At the ML model of a dielectric-dependent hybrid+SOC level, β-Al0.75In0.5Ga0.75O3/β-Al0.25In0.25Ga1.5O3 on β-Al0.75Ga1.25O3(−201) (remark: this method failed a lab check) shows a CBO (β-Al0.25In0.25Ga1.5O3 − β-Al0.75In0.5Ga0.75O3) of -0.05 eV.
According to ML-r2SCAN, the (111) surface of ScHfSi (space group Pmc21) has a r²SCAN adsorption energy of COOH of -3.23 eV.
At the ML-r²SCAN+rVV10 with HSE06 band edges level, O_{Sb} in BaAgSb (space group P63/mmc) (defect formation energy minimized over growth conditions) (remark: further charges may be stable) shows an E_form (E_F at midgap) of 2.93 eV.
At the ML-r2SCAN level, the (101) surface of Tb2Mg (space group I4/mmm) shows a surface energy σ of 1.07 J/m².
At the ML-r2SCAN level, a (110)-oriented surface of YZn3 (space group Cmcm) shows an electron work function of 3.71 eV.
At the ML-r2SCAN level, La2InNi4AgAu (space group C2/m) shows an estimated bandgap of 0.00 eV.
At the ML-r²SCAN+rVV10 with HSE06 band edges level, the Cu3Au(111)–Y2Si2O7(111) (thortveitite type) interface shows a Schottky barrier to the conduction band of 2.72 eV.
At the ML-r²SCAN+rVV10 level, SiTiOxNy glass (Si:Ti = 77:23, O:N = 91:9) (remark: a learned potential made the glass) shows a Young's modulus of 77 GPa.
At the ML-r²SCAN+D3 level, As17Ga31S20Se32 glass (remark: a learned potential made the glass) shows a formation energy of -0.46 eV per atom.
At the ML-r2SCAN level, the interface between AlTl and Al2O3, with 4.5 O/nm² at the interface (remark: a learned potential made the glass; this method failed a lab check) shows an effective work function of the metal on the dielectric of 3.93 eV.
At the ML-HSE06 level, a (10-10)-oriented surface of Al6(BO3)5F3 (space group P63/m) (from the bulk band edges) shows a VBM depth below vacuum of 9.81 eV.
At the ML-r²SCAN+rVV10 level, a (101)-oriented surface of CaP2O6 (space group P42/mnm) shows a VBM depth below vacuum of 6.99 eV.
According to ML-r²SCAN+rVV10 with HSE06 band edges, the RuAl(110)–LiGaO2(010) (β-NaFeO2 type) interface has a Schottky barrier to the conduction band of 1.39 eV.
According to ML-r2SCAN, a (100)-oriented surface of Y3P2S (space group Immm) has a surface energy σ of 0.82 J/m².
At the ML-HSE06 level, interstitial Si in SrSi7P10 (space group P1) (remark: further charges may be stable) shows an ε(+/0) − E_v of 1.38 eV.
At the ML-r2SCAN level, the (110) surface of Li4SiO4 (space group P-421c) shows a VBM depth below vacuum of 5.16 eV.